# Output of a DFT surrogate for known or invented materials (not calculations)

When BaAtF in R3 is calculated with ML-r²SCAN+rVV10, the hole effective mass mh* is 2.07 mₑ. We ran ML-r²SCAN with HSE06's shift on amorphous Sb20As21Te41Se18 (remark: a learned potential made the glass; this method failed a lab check) and found that its estimated band gap energy by the Tauc method is 0.79 eV.